# Learned estimates of DFT results for possibly hypothetical materials

Task: estimate the ML-r2SCAN+rVV10, from the Fermi surface result for CaNb6S8 (R-3).
Answer: direction-averaged plasma frequency 1.99 eV

Q: What does ML-r²SCAN give for Cu2CdSnTeS3 (Cm) (temperature: 300)?
A: The directionally averaged lattice thermal conductivity κ_l at room temperature for a monoisotopic composition (Peierls–Boltzmann equation, r2SCAN) is 4.4 W/(m·K).

Q: What does ML-r²SCAN give for Li3Al3Ga4Te12 (P1)?
A: The m_h* is 0.93 m0.

Q: What does ML-r2SCAN+rVV10 with HSE06 band edges give for W(110) bonded to C(001) (diamond structure)?
A: The Schottky barrier height for electrons is 4.23 eV.

Task: estimate the ML-r²SCAN result for Zn2Ge5N8 (Pmn21).
Answer: low-frequency dielectric constant 9.9

Q: What does ML-r2SCAN with HSE06 band edges give for Se vacancy in Mg2SiSe4 (Pnma) (in the growth that favours it most) (remark: further charges may be stable)?
A: The midgap formation energy is 1.99 eV.

Task: estimate the ML-r2SCAN+rVV10 result for monoclinic YNbO4(010) on top of hexagonal CdS(10-10) (remark: this method failed a lab check).
Answer: work of separation per unit area 0.52 J m-2

Q: What does ML-r2SCAN+rVV10 give for 2L Bi (remark: this method failed a lab check)?
A: The separation energy per unit area is 0.374 J m-2.